V$_{3}$Pd on a silicon(100) substrate, with segregated As / ML-DFT-r2SCAN / energy per unit interface area: 0.27 J/m²
YSi on diamond(001) / ML-DFT-r2SCAN / energy per unit interface area: 3.69 J/m²
ScPd$_{3}$ on an InAlAs$_{2}$(001) substrate / ML-DFT-r2SCAN / energy per unit interface area: 0.45 J/m²
Ni4B3 on O-terminated diamond(001) / ML-DFT-r2SCAN / energy per unit interface area: -1.10 J/m²
VPt$_{3}$ on an In$_{2}$AsP(110) substrate / ML-DFT-r2SCAN / energy per unit interface area: 0.42 J/m²
VPd$_{2}$ on a Cd$_{2}$SeTe(001) substrate / ML-DFT-r2SCAN / energy per unit interface area: 0.60 J/m²
ZrVSi on an aluminum phosphide (110) substrate / ML-DFT-r2SCAN / energy per unit interface area: 0.51 J/m²
Y3Si5 on AlP(110) / ML-DFT-r2SCAN / energy per unit interface area: 0.24 J/m²
AuCu on O-terminated diamond(111) / ML-DFT-r2SCAN / energy per unit interface area: -1.11 J/m²
molybdenum monoboride on a c-BN(110) substrate / ML-DFT-r2SCAN / energy per unit interface area: 4.44 J/m²
bismuth on a cadmium selenide (0001) substrate / ML-DFT-r2SCAN / energy per unit interface area: 0.41 J/m²
dizirconium silicide on an In$_{2}$AsP(110) substrate / ML-DFT-r2SCAN / energy per unit interface area: 0.07 J/m²
iridium monosilicide on a c-BN(001) substrate / ML-DFT-r2SCAN / energy per unit interface area: 4.03 J/m²
Ti5Si3 on ZnO(0001) / ML-DFT-r2SCAN / energy per unit interface area: -2.02 J/m²
LaPd3 on Si(001) / ML-DFT-r2SCAN / energy per unit interface area: -0.18 J/m²
Zr$_{3}$Au on an AlGaN$_{2}$(000$\bar{1}$) substrate / ML-DFT-r2SCAN / energy per unit interface area: -0.61 J/m²